Estimated by a model fitted to DFT

The Ba_Hf-Se_O complex in baddeleyite-type HfO2 was studied in surrogate HSE06 (remark: shallow levels aren't counted), where its transition level for +2/0 relative to the VBM equals 2.06 eV. Within ML-HSE06, a complex of the Be-on-Zr substitution and Mg at a site normally held by Zr at nearest-neighbour separation in monoclinic ZrO2 is found to have a defect-pair binding energy for Be_Zr(-2) + Mg_Zr(-2) → Be_Zr–Mg_Zr(-4) of -0.42 eV.